Formula, Symmetry, Functional, Quasi-static Q_LSPR (−ε1/ε2) at 633 nm
Mn24Fe7Cu14Ni2Pd, #123, ML-r2SCAN, 0.2